Estimates for ideal, clean interfaces

R-3m Sb2Te2Se(0001) on P21/m ZrS3(001) by estimated r2SCAN+rVV10 -> work of separation 0.3 J/m2
NbTe4(110)/SiTe2(0001) by estimated r2SCAN+rVV10 -> work of separation 0.3 J/m2